Machine-learning estimates (not simulated directly)

Task: estimate the ML-r2SCAN result for YZr2Ga2 (Cmcm).
Answer: elastic modulus 119 GPa

Q: What does ML-r2SCAN give for AuGaAl (F-43m)?
A: The imaginary part of the interband dielectric function at 3 eV is 18.7.

Task: estimate the ML-r2SCAN result for Ti4PdV3 (I4/mmm).
Answer: elastic modulus 117 GPa

Q: What does ML-r2SCAN give for Pd5AgP2 (Immm)?
A: The imaginary part of the interband dielectric function at 1 eV is 36.6.

Q: What does ML-r2SCAN give for Cu2Zr3TaN6 (C2/m)?
A: The binding energy per atom relative to free atoms (SOC included) is 6.32 eV per atom.

Task: estimate the ML-r2SCAN+rVV10 with HSE06 band edges result for hydrogen in an interstitial position (H_i) in HgCd2SeS2 (Cmc2_1) (optimal growth conditions for forming the defect) (remark: further charges may be stable).
Answer: formation energy at the VBM for charge state 0 1.62 eV

Task: estimate the ML-r2SCAN+U result for CuGe3O6 (R3) (for T = 300 K).
Answer: median v_g (heat carriers) 2.89 km s⁻¹

Q: What does ML-r2SCAN give for Tl2InTaS5 (Cc) (for T = 300 K)?
A: The C_V per unit volume is 1.51 MJ/(m³ K).